Rough figures, taken from calculations and perturbed at random

## β-Ga2O3, Ge_Ga-In_Ga pair
approximate HSE06 results
binding energy (positive if they attract) (Fermi level at the host's own trapped hole's level): 0.18 eV

## baddeleyite (ZrO2), complex of La substituting for Zr and the La-on-Zr substitution at nearest-neighbour separation
approximate HSE06 results
binding energy (Fermi level at mid-gap): -0.09 eV

## crystalline InGaZnO4, with Ga and Zn ordered in rows, V_Ga defect directly beside one Mg atom in place of a host Zn atom
approximate HSE06 results
remark: the host may rearrange around Mg_Zn–v_Ga(0); the host may rearrange around v_Ga(0); v_Ga can rearrange into a lower defect
binding energy (positive if they attract) (Mg_Zn(0) + v_Ga(0) → Mg_Zn–v_Ga(0)): 0.14 eV

## 4H-SiC, nearest-neighbour pair of one B atom in place of a host Si atom and P at a site normally held by C
approximate HSE06 results
remark: B_Si–P_C(0) can rearrange into a lower defect
binding energy (positive if they attract) (B_Si(-1) + P_C(+1) → B_Si–P_C(0)): 1.29 eV

## monoclinic HfO2, complex of one Y atom in place of a host Hf atom and the W_Hf substitutional defect at nearest-neighbour separation
approximate HSE06 results
equilibrium binding energy at mid-gap: 0.42 eV

## α-Al2O3, nearest-neighbour pair of substitutional Cl on the O site and a single H interstitial
approximate HSE06 results
binding energy (positive if they attract) (Fermi level at mid-gap): 0.1 eV

## wurtzite ZnO in P63mc, Cl_O substitutional defect directly beside In occupying one Zn site
approximate HSE06 results
binding energy (Fermi level at mid-gap): -0.63 eV

## bixbyite In2O3 in Ia-3, nearest-neighbor pair of a Mg_In substitution and substitutional C on the O sublattice
approximate HSE06 results
remark: C_O–Mg_In(+5) may not be converged; C_O(+6) may not be converged
pair binding energy (C_O(+6) + Mg_In(-1) → C_O–Mg_In(+5)): 3.42 eV

## germanium, Sn on Ge's site next to Sn on Ge's site
approximate HSE06 results
binding energy for all-neutral constituents: 0.07 eV

## α-quartz SiO2, Cu at an interstitial site with Al at a site normally held by Si as its nearest neighbour
approximate HSE06 results
binding energy of the complex formed via Al_Si(-1) + Cu_i(+2) → Al_Si–Cu_i(+1): 2.59 eV

## wurtzite GaN in P63mc, iron atom occupying a gallium site paired with scandium in place of one gallium atom
approximate HSE06 results
binding energy with the Fermi level at mid-gap: 0.11 eV

## diamond cubic Si, selenium on the silicon site beside boron on the silicon site
approximate HSE06 results
binding energy (positive if they attract) (between neutral defects): 1.25 eV